ML-r2SCAN gives monoclinic Pd<sub>6</sub>Pt<sub>2</sub>Al (C2/m) a Drude plasma frequency of 4.11 eV. ML-r2SCAN gives monoclinic MnCuZnP<sub>2</sub> (P2/m) a Drude plasma frequency of 2.86 eV. ML-r2SCAN gives SrSc2Ni2 (I4/mmm) a Drude plasma frequency of 3.24 eV. ML-r2SCAN predicts that trigonal Ti<sub>2</sub>H<sub>2</sub>S (P-3m1) has a r2SCAN plasma frequency of 3.59 eV. ML-r2SCAN+rVV10 predicts that monoclinic Y<sub>3</sub>Te<sub>2</sub>Se (C2/m) has a Drude plasma frequency of 2.97 eV. ML-r2SCAN predicts that Ru2Si (I4/mmm) has a Drude plasma frequency of 6.25 eV. ML-r2SCAN gives orthorhombic Zr<sub>4</sub>Sc<sub>3</sub>AsN<sub>3</sub> (Imm2) a Drude plasma frequency of 2.73 eV. ML-r2SCAN gives Al5Zn2Si (I4/mmm) a Drude plasma frequency of 9.59 eV. ML-r2SCAN gives tetragonal Sc<sub>2</sub>Co<sub>4</sub>MoGe<sub>3</sub> (P-4m2) a Drude plasma frequency of 2.32 eV. ML-r2SCAN gives Ni4CuSi (C2/m) a Drude plasma frequency of 5.14 eV. ML-r2SCAN predicts that orthorhombic HfMn<sub>5</sub>Ga<sub>7</sub> (Imm2) has a Drude plasma frequency of 2.02 eV. ML-r2SCAN predicts that tetragonal PrZnMg<sub>3</sub> (I4mm) has a Drude plasma frequency of 4.41 eV. ML-r2SCAN predicts that orthorhombic LaMgIr (Pnma) has a Drude plasma frequency of 3.05 eV. ML-r2SCAN gives orthorhombic Ti<sub>3</sub>Nb<sub>3</sub>Sn<sub>2</sub> (Pmm2) a Drude plasma frequency of 2.75 eV. ML-r2SCAN gives hexagonal Nb<sub>3</sub>PO<sub>3</sub> (P6<sub>3</sub>/m) a Drude plasma frequency of 1.99 eV. ML-r2SCAN gives trigonal ErY<sub>2</sub> (P-3m1) a Drude plasma frequency of 2.42 eV.